| crystal | symmetry | method | universal anisotropy index |
|---|---|---|---|
| Sc2SbSe | R-3m | ML-r2SCAN | 0.8 |
| Sn7Ta | Fm-3m | ML-r2SCAN | 0.9 |
| Ca2Ir7 | R-3m | ML-r2SCAN | 0.4 |
| K2Pd(ClO2)4 | P21/c | ML-r2SCAN | 1.0 |
| GeBi2Te9RhPb3 | P1 | ML-r2SCAN | 1.5 |
| AgP8Au3 | Cmm2 | ML-r2SCAN | 1.6 |
| La3AgIn2 | P-3m1 | ML-r2SCAN | 2.8 |
| ordered SrS0.8Se0.2 | I4/mmm | ML-r2SCAN+rVV10 | 0.5 |
| Ag2CaFeF7 | Imma | ML-r2SCAN+U | 0.4 |
| K14Cd2O9 | P-3 | ML-r2SCAN | 0.11 |
| LaLu2Mg9 | R-3m | ML-r2SCAN | 0.11 |
| La6GaHf5 | C2/m | ML-r2SCAN+rVV10 | 1.1 |
| Sn6YTe5 | C2/m | ML-r2SCAN+rVV10 | 3 |
| MgMn2Zn4BiF17 | P3m1 | ML-r2SCAN | 0.4 |
| VIrP | Pnma | ML-r2SCAN | 0.14 |
| LaSc3Zn2Ge4 | R3m | ML-r2SCAN | 0.3 |
| SrLa2In | P63/m | ML-r2SCAN | 0.27 |
| YHfPt2Ga2 | P-6m2 | ML-r2SCAN | 0.4 |
| Ba3Cu4NiF16 | P3 | ML-r2SCAN | 0.3 |
| SrYRu2Sn2 | P4mm | ML-r2SCAN | 1.1 |
| GaZr3Ru2 | P4/mmm | ML-r2SCAN | 0.3 |
| Mg2Ag2Ga | C2/m | ML-r2SCAN | 2.3 |
| Ti3V2Ag4Au | P4/mmm | ML-r2SCAN | 1.0 |
| PdZr6Zn6 | Imm2 | ML-r2SCAN | 0.9 |
| Mg5AlGe4 | P4/mmm | ML-r2SCAN | 1.7 |
| CoV3O9 | Cc | ML-r2SCAN | 0.7 |
| TaPd2Ni2 | Fmmm | ML-r2SCAN | 0.8 |
| Ge6Sb5S | C2/m | ML-r2SCAN | 2.3 |
| SrYAlGaPt2 | P-6m2 | ML-r2SCAN | 0.4 |
| Tb5Pd2Sb | I4/mcm | ML-r2SCAN | 0.7 |
| KEuSb | I4 | ML-r2SCAN | 0.6 |
| Au6AlSi | Pmc21 | ML-r2SCAN | 1.2 |